Rough figures, taken from calculations and perturbed at random.

System: PtTe2/MoSe2 bilayer (remark: this method failed a lab check: barrier for holes); functional: approximate r2SCAN+rVV10 with HSE06 band edges; barrier height for holes going from MoSe2 to PtTe2: about -0.89 eV.
For As for Si in plane 4 (site 1, with 4 Si as neighbours) at a contact of amorphous Zr0.50Si0.50 on Si, sample 1, approximate HSE06 with spin–orbit coupling gives the Φ_Bn shift as -1.0 eV.
Our approximate r2SCAN with HSE06 band edges estimate of the Schottky barrier Φ_n for AlP(110) covered by TaSi2 (remark: this method failed a lab check: a barrier's change between two contacts on one III–V crystal; this method failed a lab check: a barrier's change between two nitrides or other such compounds on Si or Ge) is about 0.6 eV.
If approximate HSE06 is used for Hf on Si's site next to interstitial F in alpha-quartz SiO2 (P3221) (remark: Hf_Si–F_i(+1) can rearrange into a lower defect; Hf_Si–F_i can rearrange into a lower defect; the host may rearrange around Hf_Si–F_i(+1); F_i(+1) can rearrange into a lower defect; F_i can rearrange into a lower defect), the resulting association energy (energy cost of separating the pair) for Hf(Si)^{0} + F(i)^{+1} ⇌ (Hf(Si)–F(i))^{+1} is 0.9 eV.
Estimated association energy (energy cost of separating the pair) for neutral pair from neutral constituents for Be on C's site next to O on C's site in C (Fd-3m) (approximate HSE06): about 7.0 eV.
With approximate HSE06 with spin–orbit coupling, the barrier height for electrons going from Al0.75Ga0.25As0.375Sb0.625 to GaAs0.75Sb0.25 for the Al0.75Ga0.25As0.375Sb0.625/GaAs1−xSbx (x = 0.25) heterojunction, pseudomorphic on InP(001) is -0.6 eV.
According to approximate r2SCAN+rVV10, the work of separation for Sr3BiN(110) with a Si(110) overlayer equals about 1.5 J m-2.
Note that the approximate r2SCAN three-dimensional migration energy for V(Si)-mediated P(Si) diffusion in fluorite-type CoSi2 (Fm-3m) is about 2.0 eV.
Method: approximate HSE06 with spin–orbit coupling; property: Φ_Bn shift; structure: the B-doped a-Y0.33Si0.67/Si contact (sample 4, dopant on Si site 1 in plane 2, with 4 Si neighbors); value: 0.55 eV.
When hydrogen in an interstitial position adjacent to a vacancy on the zirconium sublattice (H(i)–V(Zr)) in monoclinic ZrO2 (remark: the host may rearrange around v_Zr–H_i(0); the host may rearrange around v_Zr(-1); v_Zr can rearrange into a lower defect) is treated with approximate r2SCAN, the association energy (energy cost of separating the pair) for V(Zr)^{-1} + H(i)^{+1} ⇌ (V(Zr)–H(i))^{0} is about 1.75 eV.
Using approximate r2SCAN, we find that the (+2/+1) level relative to the valence band maximum for Nb on Zr's site next to Sr on Zr's site in monoclinic ZrO2 (P21/c) (remark: the host may rearrange around Nb_Zr–Sr_Zr(+2); a lower state of Nb_Zr–Sr_Zr(+2) may be missing; the host may rearrange around Nb_Zr–Sr_Zr(+1)) is -0.08 eV.
Our approximate r2SCAN estimate of the ΔE_seg (bulk Si → interface) for Cl in an interfacial interstitial site of the Si-on-Si0.75Ge0.25(001) heterostructure (0.83×10¹⁴ per cm²) (remark: the alloy is an ordered stand-in) is about -0.03 eV.
With exchange and correlation described by approximate r2SCAN, the segregation energy per point defect for a Σ9(221) grain boundary in Rh with Cl in hole 1 and Si in hole 2 is -1.5 eV.
The approximate r2SCAN number for the lowest total energy found for defects 5.08 Å apart minus that of the nearest pair in the 0 charge state of F on S's site next to Ta on Mo's site in 2H-MoS2 (P63/mmc) is about 0.3 eV.
The approximate r2SCAN minimum segregation energy for gold containing dissolved oxygen at 550 kelvin is -0.58 eV.
